Surrogate-model predictions

{"formula": "Pd2Si(0001) grown on SiC(111)B [F-43m]", "xc": "surrogate r2SCAN+rVV10", "remark": "this method failed a lab check: work of separation", "interface separation energy [J m⁻²]": 3.7}
{"formula": "BaMoO3(111) grown on Pt(111)", "xc": "surrogate r2SCAN+rVV10", "interface separation energy [J m⁻²]": 4.3}
{"formula": "HfC(100) grown on rhombohedral Ga2O3(01-12)", "xc": "surrogate r2SCAN+rVV10", "remark": "this method failed a lab check: work of separation", "interface separation energy [J m⁻²]": 1.4}
{"formula": "Ta3B2(100) grown on bcc W(110)", "xc": "surrogate r2SCAN+rVV10", "interface separation energy [J m⁻²]": 5.5}
{"formula": "Nb3S4(10-10) grown on Sr4As2O(001)", "xc": "surrogate r2SCAN+rVV10", "remark": "this method failed a lab check: work of separation", "interface separation energy [J m⁻²]": 1.7}
{"formula": "Fm-3m VN(100) on Pm-3m SrMg(100)", "xc": "surrogate r2SCAN+rVV10", "interface separation energy [J m⁻²]": 1.5}
{"formula": "P63/mmc Hf3Al3C5(0001) on Fm-3m CaS(100)", "xc": "surrogate r2SCAN+rVV10", "remark": "this method failed a lab check: work of separation", "interface separation energy [J m⁻²]": 0.9}
{"formula": "Fm-3m Pd(110) on P63/mmc K3As(10-10)", "xc": "surrogate r2SCAN+rVV10", "remark": "this method failed a lab check: work of separation", "interface separation energy [J m⁻²]": 1.5}
{"formula": "Ti(10-10) grown on cubic La(100)", "xc": "surrogate r2SCAN+rVV10", "interface separation energy [J m⁻²]": 2.6}
{"formula": "P-6m2 WC(10-10) on Pnna BiNbO4(110)", "xc": "surrogate r2SCAN+rVV10", "remark": "this method failed a lab check: work of separation", "interface separation energy [J m⁻²]": 1}
{"formula": "P63/mmc AuSn(0001) on P6/mmm YB2(10-10)", "xc": "surrogate r2SCAN+rVV10", "interface separation energy [J m⁻²]": 3}
{"formula": "Ti8Se3(20-1) grown on Cu(100)", "xc": "surrogate r2SCAN+rVV10", "interface separation energy [J m⁻²]": 3.5}
{"formula": "Hf(10-11) grown on CoGa(110)", "xc": "surrogate r2SCAN+rVV10", "interface separation energy [J m⁻²]": 3.9}
{"formula": "Pd16S7(110) grown on RbAgO(101)", "xc": "surrogate r2SCAN+rVV10", "remark": "this method failed a lab check: work of separation", "interface separation energy [J m⁻²]": 0.7}
{"formula": "I4/mcm V5Si3(101) on Pm-3m LuMg(111)", "xc": "surrogate r2SCAN+rVV10", "interface separation energy [J m⁻²]": 3.3}
{"formula": "Pt3Te4(0001) grown on SrNiF6(11-20)", "xc": "surrogate r2SCAN+rVV10", "remark": "this method failed a lab check: work of separation", "interface separation energy [J m⁻²]": 0.6}
{"formula": "Pmmn Cu3Sn(021) on P6/mmm YGa2(10-11)", "xc": "surrogate r2SCAN+rVV10", "interface separation energy [J m⁻²]": 2.2}
{"formula": "Ta(110) on NbN(001) (rock salt structure)", "xc": "surrogate r2SCAN+rVV10", "remark": "this method has passed no lab check, and failed one on pairs that react", "work of interfacial separation per unit area [J m⁻²]": 3.3}
{"formula": "Nb5N6(0001) grown on Pt(111)", "xc": "surrogate r2SCAN+rVV10", "interface separation energy [J m⁻²]": 3.7}
{"formula": "ScPd3(100) grown on Ru5Si3(100)", "xc": "surrogate r2SCAN+rVV10", "interface separation energy [J m⁻²]": 3.9}
{"formula": "YIr2(110) grown on rhombohedral Ga2O3(01-12)", "xc": "surrogate r2SCAN+rVV10", "remark": "this method failed a lab check: work of separation", "interface separation energy [J m⁻²]": 2.5}
{"formula": "Cmcm YGe3(010) on Pm-3m Ca3PN(110)", "xc": "surrogate r2SCAN+rVV10", "remark": "this method failed a lab check: work of separation", "interface separation energy [J m⁻²]": 1.3}
{"formula": "P-3m1 Hf2N2S(0001) on R-3m RbNdO2(0001)", "xc": "surrogate r2SCAN+rVV10", "interface separation energy [J m⁻²]": 0.4}
{"formula": "IrF3(10-14) grown on cubic ZrO2(110)", "xc": "surrogate r2SCAN+rVV10", "interface separation energy [J m⁻²]": 3}
{"formula": "Nb(110) in contact with SrVO3(110) (cubic perovskite structure)", "xc": "surrogate r2SCAN+rVV10", "remark": "this method has passed no lab check, and failed one on pairs that react", "work of interfacial separation per unit area [J m⁻²]": 2.6}
{"formula": "Na(110) grown on CaS(100)", "xc": "surrogate r2SCAN+rVV10", "remark": "this method failed a lab check: work of separation", "interface separation energy [J m⁻²]": 0.3}
{"formula": "Co2MnGe(111) grown on RuO2(101)", "xc": "surrogate r2SCAN+rVV10", "interface separation energy [J m⁻²]": 3.2}
{"formula": "RuAl2(001) grown on hexagonal BN(0001)", "xc": "surrogate r2SCAN+rVV10", "interface separation energy [J m⁻²]": 0.4}
{"formula": "V2GaC(10-10) grown on HoTe(100)", "xc": "surrogate r2SCAN+rVV10", "interface separation energy [J m⁻²]": 1.3}
{"formula": "Pmn21 TaIrTe4(001) on P-3m1 PtSe2(0001)", "xc": "surrogate r2SCAN+rVV10", "interface separation energy [J m⁻²]": 0.3}
{"formula": "Mg4Ta2O9(0001) grown on CaPtF6(01-12)", "xc": "surrogate r2SCAN+rVV10", "interface separation energy [J m⁻²]": 0.9}
{"formula": "PdHg(101) grown on Y2C(0001)", "xc": "surrogate r2SCAN+rVV10", "interface separation energy [J m⁻²]": 2.7}